Every entry in this file is a machine-learned estimate of what the listed functional would return, not a calculated or measured result. Some random noise has been added.

For the pair binding strength (energy by which the neutral pair lies below its separate neutral constituents) for the first-neighbour pair formed by an extra W atom between lattice sites and substitutional Na on the In site in zinc-blende InP, the ML-predicted HSE06 value is 2.8 eV.
Turning to Si at a site normally held by O as a nearest neighbour of the Mo_i defect in α-Al2O3, the ML-predicted HSE06 defect-pair binding energy (all species neutral, positive for attraction) amounts to 5.40 eV.
We report the ML-predicted HSE06 pair binding energy (energy of the isolated neutral defects minus that of the neutral pair) for Ru at an interstitial site with the Ga_La substitutional defect as its nearest neighbour in rhombohedral LaAlO3 as about 3.27 eV.
Applied to a single Si atom replacing Te next to a vacancy left by a missing Mo atom in monolayer MoTe2, ML-predicted HSE06 gives the pair binding energy (neutral charge states, negative if unbound) as 0.8 eV.
The ML-predicted HSE06 value of the neutral binding energy (referenced to the two isolated neutral defects, positive if pairing is favoured) for a single Cr interstitial paired with one Ru atom in place of a host Zn atom at nearest-neighbour distance in zinc-blende ZnSe is 2.55 eV.
ML-predicted HSE06 | the nearest-neighbour configuration of Fe on the In sublattice and the Ta_In substitutional defect in In0.5Ga0.5As, with In and Ga in alternate (001) planes (the real alloy is mostly random) | neutral binding energy (referenced to the two isolated neutral defects, positive if pairing is favoured) | about 0.1 eV
Property: defect binding energy (pair and separate parts all uncharged, positive means bound); system: a single Al interstitial as a nearest neighbour of Mo at an interstitial site in tetragonal SrTiO3; ML-predicted HSE06 value: about 1.5 eV.
Our ML-predicted HSE06 estimate of the binding energy (energy released when two neutral defects form a neutral pair) for a defect pair in hexagonal La2O3 with a single Pd atom replacing La next to a single La vacancy is about -0.79 eV.
ML-predicted HSE06 | an added Au atom on top of the layer and one P atom in place of a host S atom on neighbouring sites in monolayer WS2 | neutral-state binding energy | 1.74 eV
For the neutral complex binding energy for one P atom in place of a host Mo atom with an adsorbed Na atom as its nearest neighbour in monolayer MoTe2, the ML-predicted HSE06 value is about 1.4 eV.
With exchange and correlation described by ML-predicted HSE06, the pair binding energy for the 1NN complex of a single Ta atom replacing Al with substitutional Ag on the Al site in AlAs (F-43m) (remark: all defects neutral) is 2.1 eV.
Property: association energy (energy released on pairing, with all species neutral); system: an interstitial Mo atom paired with the Ti interstitial at nearest-neighbour distance in SrTiO3; ML-predicted HSE06 value: 1.7 eV.
